LiI (P-3m1), (0001) surface
functional: ML-r2SCAN+rVV10
ionization energy: 6.87 eV

Al₄SiO₈ (No. 12), Al-site Ta
functional: ML-r2SCAN with HSE06 band edges
remark: further charges may be stable
charge-state transition level (0/-1) referenced to the VBM: 5.99 eV

Sc₄ReZn₃ (No. 123), (113) surface
functional: an ML model of the study of adsorption in HSE06+D4 (starting from r2SCAN's structures)
ΔE_ads(OH) at the HSE06-D4 level: -2.43 eV

interface of CdTe with Si₁₋ₓSnₓ (x = 0.09375), (110) orientation, at the in-plane lattice constant of GaSb
functional: ML-HSE06 + SOC
remark: this method failed a lab check
conduction band offset of the second layer with respect to the first layer: -0.97 eV